ML estimates (not first-principles results).

Fe3AsP2Se12 in I41/amd by ML-r²SCAN + SOC → k-linear conduction-band spin-splitting coefficient 0.0000 eV Å